Estimated by a model fitted to DFT

At the estimated hybrid DFT (HSE06) level, Cu at an interstitial site neighboring K at an interstitial site in HfO2 (No. 29) shows a binding energy (positive if they attract) (Cu_i(-1) + K_i(+1) → Cu_i–K_i(0)) of 0.57 eV.

According to estimated hybrid DFT (HSE06), a F-for-O substitution neighboring Fe at an interstitial site in ordered Hf0.5Zr0.5O2 (No. 7) (an ordered alloy) has a binding energy (positive if they attract) (Fermi level at the conduction band's bottom) of 0.79 eV.

At the ML-predicted hybrid DFT (HSE06) level, Li on Al's site next to Sn on Al's site in α-Al2O3 (R-3c) shows a binding energy (positive if they attract) (Fermi level at the valence band's top) of -0.23 eV.

According to ML-predicted hybrid DFT (HSE06), Ag on Zr's site next to Mg on Zr's site in monoclinic ZrO2 (P21/c) (remark: shallow levels aren't counted) has a transition level below conduction band (0/-1) of 4.32 eV.

According to ML-estimated hybrid DFT (HSE06), a Re-for-Al substitution neighboring C at an interstitial site in wurtzite AlN (No. 186) has a binding energy (positive if they attract) (Fermi level at the valence band's top) of -3.97 eV.

At the estimated hybrid DFT (HSE06) level, a Ge-for-Ga substitution neighboring Cl at an interstitial site in wurtzite GaN shows a binding energy (positive if they attract) (Fermi level at the valence band's top) of -0.51 eV.

At the ML-predicted hybrid DFT (HSE06) level, a Ba-for-C substitution neighboring N at an interstitial site in 4H-SiC (remark: shallow levels aren't counted) shows a transition level above valence band (0/-1) of 1.99 eV.

At the surrogate hybrid DFT (HSE06) level, Cl at an interstitial site neighboring Cr at an interstitial site in diamond cubic Si (remark: shallow levels aren't counted) shows a transition level above valence band (+1/0) of 0.99 eV.

At the ML-predicted hybrid DFT (HSE06) level, a Be-for-Zn substitution neighboring Li at an interstitial site in InGaZnO4 (No. 10) (an ordered alloy) shows a binding energy (positive if they attract) (Be_Zn(0) + Li_i(+1) → Be_Zn–Li_i(+1)) of 0.24 eV.